Surrogate-model predictions

Q: What does ML-predicted HSE06 give for an interstitial cobalt atom complexed with an interstitial lithium atom in zinc oxide (ZnO)?
A: The binding energy (positive if they attract) (Fermi level at the valence band's top) is -1.09 eV.

Q: What does surrogate HSE06 give for an indium substitutional on aluminum complexed with an interstitial sodium atom in alpha-alumina in R-3c?
A: The binding energy (positive if they attract) (Fermi level at the valence band's top) is -0.11 eV.

Task: estimate the ML-predicted HSE06 result for Sn on Ga's site next to interstitial Li in beta-Ga2O3 in C2/m.
Answer: binding energy (positive if they attract) (Sn_Ga(+1) + Li_i(+1) + 2 e⁻ → Sn_Ga–Li_i(0)) -0.27 eV

Task: estimate the ML-estimated HSE06 result for a chlorine substitutional on antimony complexed with a potassium substitutional on gallium in gallium antimonide (GaSb).
Answer: binding energy (positive if they attract) (between neutral defects) 2.34 eV